Machine-learning estimates for possibly hypothetical materials.

Compound & Space group & System & Method & Remark & Result \\
\hline
Ca3GeO & Pm-3m, #221 & Ca vacancy & ML-HSE06 hybrid DFT & further charges may be stable & transition level above valence band (0/-1) 0.00 eV \\
Bi12O16(PO4) & I23, #197 & (100) surface plane & ML-RPBE & - & adsorption energy of OH by RPBE 0.07 eV \\